Approximate values from a learned model for possibly hypothetical materials

ML-r2SCAN run on Ba5SrRa2Si4O16 (001) surface (C2/m) finished: ionization energy = 3.9 eV
ML-r²SCAN+rVV10 run on intermetallic NbNiOs (P6_3/mmc) finished: shear modulus = 122 GPa